a-Al0.8Ga0.2O1.29N0.14 on top of Ge by ML-r2SCAN with hybrid band edges (remark: a learned potential made the glass; this method failed a lab check) => conduction band offset (Al0.8Ga0.2O1.29N0.14 relative to Ge) 1.89 eV